A fitted model's guesses for materials that may not exist (not simulated directly).

[ML-r²SCAN] ZnAl3GeN5 in C2221: B/G = 1.7
[ML-r²SCAN] Zr2OP in P63/mmc: B/G = 1.9
[ML-r2SCAN+rVV10] RbCeS2 in R-3m, No. 166: B/G = 1.7
[ML-r2SCAN+rVV10] NiAu2GeSe4 in I222, No. 23: B/G = 2.5
[ML-r2SCAN+rVV10] C12H12Br3N2P in P-1, No. 2: B/G = 2.2
[ML-r2SCAN+rVV10] Sc3PbC in Pm-3m, No. 221: B/G = 1.24
[ML-r²SCAN] Sr2RhRuO6 in P21/c: B/G = 2.4
[ML-r²SCAN] Ho2CdGe2 in P4/mbm, No. 127: B/G = 1.6
[ML-r²SCAN] Bi5Nb2O12 in C2/m, No. 12: B/G = 3.1
[ML-r2SCAN+rVV10] CuP4SeNH7Br in C2/m, No. 12: B/G = 2.1
[ML-r²SCAN] Sc3Rh2Ge in P4/mmm, No. 123: B/G = 2.6
[ML-r²SCAN] AgCu4 in P42/m, No. 84: B/G = 3.5